Estimated by a model fitted to DFT

Q: What does ML-estimated r2SCAN+rVV10 give for a titanium nitride (100)/SnF3(110) stack (remark: this method failed a lab check: work of separation)?
A: The work of separation is 1.94 J/m².

Q: What does ML-estimated r2SCAN+rVV10 give for a cerium(001) coating on osmium dioxide (101) (remark: this method has passed no lab check, and failed one on pairs that react)?
A: The work of separation is 4.98 J/m².

Task: estimate the ML-estimated r2SCAN+rVV10 result for a zirconium carbide (100)/potassium fluoride (100) stack (remark: this method failed a lab check: work of separation).
Answer: work of separation 0.4 J/m²

Task: estimate the ML-estimated r2SCAN+rVV10 result for a CuPd(110) coating on zinc fluoride (100) (remark: this method has passed no lab check, and failed one on pairs that react).
Answer: work of separation 0.53 J/m²

Q: What does ML-estimated r2SCAN+rVV10 give for Ga(010) on SrMoO3(110) (cubic perovskite structure) (remark: this method has passed no lab check, and failed one on pairs that react)?
A: The work of separation is 1.41 J/m².

Task: estimate the ML-estimated r2SCAN+rVV10 result for a FeCo(110)/rubidium fluoride (100) stack (remark: this method failed a lab check: work of separation).
Answer: work of separation 0.34 J/m²

Q: What does ML-estimated r2SCAN+rVV10 give for a ThNi2(10-11)/BaSiN2(010) stack (remark: this method failed a lab check: work of separation)?
A: The work of separation is 0.71 J/m².

Q: What does ML-estimated r2SCAN+rVV10 give for a cubic lanthanum aluminate (110)/cadmium diphosphide (110) stack?
A: The work of separation is 0.72 J/m².

Task: estimate the ML-estimated r2SCAN+rVV10 result for R-3m Ge4As2Te7(0001) on R-3m B(01-12).
Answer: work of separation 2.21 J/m²

Q: What does ML-estimated r2SCAN+rVV10 give for Fm-3m Ir(100) on Pnma SnSe(100) (remark: this method failed a lab check: work of separation)?
A: The work of separation is 2.09 J/m².

Task: estimate the ML-estimated r2SCAN+rVV10 result for a Fe3Al2Si4(010)/Ti3Se4(10-10) stack.
Answer: work of separation 2.38 J/m²

Task: estimate the ML-estimated r2SCAN+rVV10 result for a zirconium(10-10)/rubidium trisulfide (110) stack (remark: this method failed a lab check: work of separation).
Answer: work of separation 2.46 J/m²

Q: What does ML-estimated r2SCAN+rVV10 give for a ruthenium(0001)/beryllium sulfide (111)A stack (remark: this method failed a lab check: work of separation)?
A: The work of separation is 1.67 J/m².

Task: estimate the ML-estimated r2SCAN+rVV10 result for a NdGa2(0001)/V6Si5(110) stack.
Answer: work of separation 3.07 J/m²

Q: What does ML-estimated r2SCAN+rVV10 give for Pm-3m BaMoO3(100) on Fm-3m GeTe(100) (remark: this method failed a lab check: work of separation)?
A: The work of separation is 1.13 J/m².

Task: estimate the ML-estimated r2SCAN+rVV10 result for a cobalt aluminide (110) coating on 4H-type silicon carbide (11−20) (remark: this method failed its lab check).
Answer: work of separation 3.06 J/m²